Estimates, from a fitted model

# ML-estimated bandgap [eV]
RbIn5O6 = 2.23
RbEr0.08ZrSm0.92Se4 = 1.49
In0.1Tl0.9AsCSe2 = 1.86
Ba1.5Ca1.5La3B5O15 (P63mc) = 6.30
Ti6H2Se13 = 0.28
Lu0.53Yb0.47VO4 = 3.64
Ca3Bi0.2In0.8P3O12 = 4.83
CuBi(PS3)2 = 1.48